Rough figures, taken from calculations and perturbed at random

## m-HfO2, N at an O site paired with a missing O atom
approximate HSE06 results
remark: the host may rearrange around N_O–v_O(+5)
thermodynamic charge transition level (+5/+4) from the valence band: 0.93 eV

## α-quartz SiO2, tin replacing a silicon atom paired with a missing oxygen atom
approximate HSE06 results
binding energy of the pair in charge state -1: 2.41 eV

## alpha-Al2O3 in R-3c, vacancy left by a missing Al atom and an extra H atom between lattice sites on neighbouring sites
approximate HSE06 results
remark: v_Al can rearrange into a lower defect
reaction energy gain for v_Al(-3) + H_i(+1) → v_Al–H_i(-2): 2.86 eV

## 3C-SiC, C at a Si site paired with C on the Si site
approximate HSE06 results
energy gain upon C_Si(0) + C_Si(0) + 2 h⁺ → C_Si–C_Si(+2): 0.27 eV